# ML estimates (not simulated directly)

Calculations on Al on Sb's site in Sb2Se3 (C2/m) with ML-HSE06 (remark: further charges may be stable) yield a (1+/0) donor level above the valence band of 0.01 eV.
Calculations on the CuZn (110)/SrMoO3 (110) interface with ML-r2SCAN+rVV10 (remark: this method failed a lab check) yield a separation work of 1.38 J m-2.
Calculations on hexagonal Ta4Co3 (P6/mmm) with ML-r2SCAN+rVV10 yield an estimated E_gap of 0.00 eV.
Calculations on Sr3ZnIr2O9 (P63/mmc) with ML-r2SCAN yield an elastic shear modulus of 46.7 GPa.
Calculations on triclinic TcTe4As4F3 (P1) with ML-r2SCAN yield a bulk modulus of 16.1 GPa.
With ML-r2SCAN+rVV10, we obtain for a-In2O3-Al2O3-SnO2 (molar ratio 52.4:38.1:9.5) (remark: a learned potential made the glass) a formation energy relative to the pure elements of -2.34 eV/atom.
Calculations on the interface between CoPt and amorphous ZrO2 with ML-r2SCAN (remark: a learned potential made the glass; this method failed a lab check) yield an effective work function of 4.82 eV.
With ML-r2SCAN+rVV10 with HSE06 band edges, we obtain for the Au (111)–1L-PtTe2 interface (remark: this method failed a lab check) an n-type SBH of 0.74 eV.
Calculations on amorphous Si41Ti34B16Ge9 oxide with ML-r2SCAN (remark: a learned potential made the glass) yield an ε_s of 7.20.
With ML-r2SCAN, we obtain for orthorhombic Be16SnP7Pd24 (Fddd) a bulk modulus of 161 GPa.
With ML-r2SCAN, we obtain for a-GeO2-Y2O3 (molar ratio 97.4:2.6) (remark: a learned potential made the glass) an energy of formation (E_form) of -2.16 eV/atom.
Calculations on a tetragonal Zr2Ir5ZnB2(110) slab (P4/mbm) with ML-r2SCAN yield an E_ads(H) from r2SCAN of -0.92 eV.
Calculations on triclinic Sr6Au(CN2)2N3 (P-1) with ML-r2SCAN yield a bulk modulus of 58 GPa.
Calculations on orthorhombic LiVBr3F2 (Ima2) with ML-HSEsol yield an estimated E_gap of 1.61 eV.
Calculations on a cubic Ba3AcH8(111) slab (Pm-3m) with ML-r2SCAN yield a specific surface energy of 0.43 J m-2.
Calculations on monoclinic PaO2F (Pc) with ML-r2SCAN yield an E_form of -3.86 eV/atom.
With ML-r2SCAN with HSE06 band edges, we obtain for an I vacancy (V_I) in tetragonal TbBi2O4I (P4/mmm) (remark: further charges may be stable; 4f levels left out) a (1+/0) donor level above the valence band of 2.10 eV.
Calculations on Fd-3m LaMg2(111) on P42/nmc ZrO2(101) with ML-r2SCAN+rVV10 with HSE06 band edges (remark: this method failed a lab check) yield an n-type SBH of 0.88 eV.
With ML-r2SCAN+rVV10 with HSE06 band edges, we obtain for cubic SrTiO3 (100) deposited on cubic GeTe (111) a VBO (SrTiO3 relative to GeTe) of -3.05 eV.
With ML-HSE06 + SOC, we obtain for InAs0.5625P0.4375/AlAs0.375Sb0.625 on InP(110) (remark: this method failed a lab check) a CBO (AlAs0.375Sb0.625 relative to InAs0.5625P0.4375) of 0.71 eV.
Calculations on tetragonal CsAl3SiSb2 (P42/mmc) (temperature: 300) with ML-r2SCAN yield an isotope-pure κ_ph at T = 300 K, averaged over directions (BTE, r2SCAN) of 2.10 W/mK.
With ML-r2SCAN, we obtain for a Ti5Sn3 contact on BeTe (001) an interfacial energy γ of 0.50 J m-2.
Calculations on orthorhombic Hf3Zr10Fe5W16 (Pma2) with ML-r2SCAN yield a bulk modulus of 188 GPa.
With ML-r2SCAN, we obtain for tetragonal HfTiZnGa (I-4m2) a free-carrier plasma frequency of 3.69 eV.